Estimates, from a fitted model

Each compound, then its ML-estimated C33 [GPa]
platinum carbide: 509
Co<sub>0.4</sub>Cu<sub>0.6</sub>H<sub>7</sub>S<sub>3</sub>NO<sub>6</sub>: 43.1
Nb<sub>3</sub>Au<sub>11</sub>Pt<sub>2</sub>: 247
Al<sub>2</sub>Re: 382
titanium orthosilicate: 349
K<sub>3</sub>AlTl<sub>9</sub>Te<sub>9</sub>As<sub>5</sub>: 45.7
GdCo<sub>2</sub>N<sub>2</sub>C: 303
Li<sub>6</sub>Al<sub>3</sub>N<sub>5</sub>: 212
Cr2PbSe4: 98
CeGd: 54
ruthenium carbide: 673
CdSe<sub>0.9</sub>S<sub>0.1</sub>: 84
Mo<sub>5</sub>GeCl<sub>2</sub>: 193
F<sub>2</sub>: 11.0
Gd<sub>3</sub>Mn<sub>3</sub>Ga<sub>2</sub>Si: 118
Rb<sub>2</sub>Mn<sub>2</sub>Cu<sub>2</sub>PbO<sub>7</sub>: 78